ML estimates for possibly hypothetical materials (not first-principles results).

Within ML-r2SCAN+rVV10, C₇H₇NO₅Te (space group P1̄, no. 2) is found to have an enthalpy of formation of -0.45 eV atom⁻¹.
Within ML-r2SCAN, Mg₄Si₅Ti (space group P1̄, no. 2) is found to have an enthalpy of formation of -0.13 eV atom⁻¹.
Within ML-r2SCAN+rVV10, the sodium scandium bismuth chloride NaScBiCl₇ (space group P1̄, no. 2) is found to have an enthalpy of formation of -1.92 eV atom⁻¹.
Within ML-r2SCAN, Gd₂GeSe (space group Pmmn, no. 59) is found to have an enthalpy of formation of -1.60 eV atom⁻¹.